Predictions of a model fitted to DFT for materials that may not exist (not simulated directly):

a-B21.2Y18.8O60 was studied in ML-r2SCAN meta-GGA (remark: a learned potential made the glass), where its total dielectric constant (electronic + ionic) equals 11.1.

BaCd4In2 (I4/mmm) was studied in ML-r2SCAN meta-GGA, where its formation energy per atom equals -0.26 eV/atom.

Within ML-HSE06 hybrid DFT, La4Si2I3 (No. 164) is found to have a predicted band gap of 0.00 eV.

Within ML-r2SCAN+rVV10, amorphous zirconium-gallium-germanium-sulfur (26 at.% Zr, 23 at.% Ga, 6 at.% Ge and 45 at.% S) (remark: a learned potential made the glass) is found to have a formation energy per atom (E_form) of -0.96 eV/atom.

Within ML-r2SCAN meta-GGA, the (10-14) surface of BaSr2Zn3O6 (R3m) is found to have an E_vac − E_VBM of 3.90 eV.

Within ML-r2SCAN meta-GGA, Sc9Fe2Ni2B21Ir4 (No. 2) is found to have a predicted band gap of 0.00 eV.

Within ML-r2SCAN meta-GGA, SnZnRu (No. 139) is found to have a Drude plasma energy ħΩ_p of 3.86 eV.

Ta on Mo's site in AgMo2AsS3 (Pm) was studied in ML-r2SCAN+rVV10 with HSE06 band edges (remark: further charges may be stable), where its (0/-1) CTL above the VBM equals 0.05 eV.